However they are worded, all statements below give machine-learned estimates of the named method's results, not calculations or measurements. Some random noise has been added.

At the surrogate DFT (r2SCAN) level, the interfacial dopant segregation energy for one Mo atom in an interstitial position in the interfacial region of ScPt3 (relaxed from COD 1523300)/Ge(100) (remark: an idealized interface) is -1.4 eV.
The predicted interfacial segregation energy for an extra Ta atom between lattice sites at the interface that Si(111) forms with HfGe (FeB type) (remark: an idealized interface), using surrogate DFT (r2SCAN), is about -3.0 eV.
Question: For the VRh3/Si(111) interface with one Ga atom in place of a host Si atom (remark: an idealized interface), what is the segregation energy (final minus initial energy as the dopant leaves the semiconductor interior for the best interface site) in surrogate DFT (r2SCAN)? Answer: about -0.9 eV.
The surrogate DFT (r2SCAN) number for the interfacial segregation energy of the ErBi/Si(111) heterointerface hosting the Ni interstitial (remark: an idealized interface) is about -1.37 eV.
